RhGdF6 in R-3, no. 148
functional: ML-HSE06 hybrid DFT
predicted band gap: 4.4 eV

Er7Nb3FeSe8I12Br4 in P21/c
functional: ML-HSE06 hybrid DFT
remark: 4f levels left out
predicted band gap: 1.5 eV

MgHo2Te4 in Fd-3m, no. 227
functional: ML-HSE06 with spin-orbit coupling
remark: 4f levels left out
predicted band gap: 1.1 eV

AuNi8Ce8Ca7H48 in R3m, no. 160
functional: ML-HSE06 hybrid DFT
predicted band gap: 0.0 eV